Approximate values: calculated results with some random noise added.

If you need the n-type Schottky barrier for PdBi2 on AlP(001) (remark: this method failed its lab check), approximate r2SCAN with HSE06 band edges gives about 0.4 eV.
Entry for a NbN(10$\bar{1}$0) (P$\bar{6}$m2) contact on InSe(0001) (P$\bar{6}$m2) (remark: this method failed a lab check: a barrier's change between two metals on one substrate): approximate r2SCAN+rVV10 with HSE06 band edges n-type Schottky barrier = about 1.38 eV.
Next is a Mg(10$\bar{1}$1) (P6$_3$/mmc) contact on Tb$_2$O$_2$Te(102) (I4/mmm) (remark: this method failed a lab check: a barrier's change between two metals on one substrate; 4f levels left out), where approximate r2SCAN+rVV10 with HSE06 band edges puts the n-type Schottky barrier at about 0.2 eV.
According to approximate r2SCAN with HSE06 band edges, the n-type Schottky barrier for a Nb$_3$Pb/4H-SiC(000$\bar{1}$) stack (remark: this method failed its lab check) equals 0.7 eV.
Applied to a PtZn/β-Ga$_2$O$_3$(100) stack (remark: this method failed its lab check), approximate r2SCAN with HSE06 band edges gives the n-type Schottky barrier as about 1.80 eV.
Estimated n-type Schottky barrier for a ZrGe/3C-SiC(001) stack (remark: this method failed its lab check) (approximate r2SCAN with HSE06 band edges): -0.23 eV.
We report the approximate r2SCAN with HSE06 band edges n-type Schottky barrier for MoPt2Si3 on ZnTe(110) (remark: this method failed its lab check) as 1.34 eV.
Based on approximate r2SCAN+rVV10 with HSE06 band edges, the n-type Schottky barrier for Fm-3m ErSb(100) on Fm-3m SrPo(100) (remark: this method failed a lab check: a barrier's change between two metals on one substrate; 4f levels left out) is estimated at about 1.1 eV.
The table lists the approximate r2SCAN+rVV10 with HSE06 band edges n-type Schottky barrier for C2/m CuAl(001) on F-43m ZnSe(100) (remark: this method failed a lab check: a barrier's change between two metals on one substrate) as about 1.51 eV.
Modelling a TaC(100) (Fm$\bar{3}$m) contact on TlF(001) (Pbcm) (remark: this method failed a lab check: a barrier's change between two metals on one substrate) with approximate r2SCAN+rVV10 with HSE06 band edges, one finds that the n-type Schottky barrier is 0.8 eV.
